At the ML-HSE06+D3 level, AcBr6Fr2Na (Fm-3m) shows an estimated band-gap energy of 5.49 eV.